Calculated results with some random noise added

compound & symmetry & system & functional & remark & result \\
\hline
4H-SiC & P63mc & Cl_C-V_Si pair & approximate HSE06 & v_Si can rearrange into a lower defect & fixed-charge binding energy (q = 0) 6.36 eV \\
monoclinic ZrO2 & - & O interstitial beside Si substituting for Zr & approximate HSE06 & - & binding energy (positive if they attract) (Si_Zr(0) + O_i(0) → Si_Zr–O_i(0)) 0.76 eV \\
HfO2 & - & Co in interstitial configuration, q = 0, polar orthorhombic, unpaired electrons: 1 & approximate r2SCAN & - & migration enthalpy (along [0 0 1]) 1.68 eV \\